Rough figures, taken from calculations and perturbed at random

4H-SiC, vacancy on the C sublattice with O on the C sublattice as its nearest neighbour by approximate HSE06 → binding energy associated with O_C(0) + v_C(0) → O_C–v_C(0) 2.81 eV
wurtzite GaN (P63mc), vacancy left by a missing Ga atom as a nearest neighbour of a single Zn atom replacing Ga by approximate HSE06 (remark: Zn_Ga–v_Ga can rearrange into a lower defect) → binding energy for Zn_Ga(-1) + v_Ga(-2) → Zn_Ga–v_Ga(-3) -0.58 eV
theta-Al2O3, Si_Al-Si_Al complex by approximate HSE06 → +2/0 transition level relative to the CBM (downward) 1.25 eV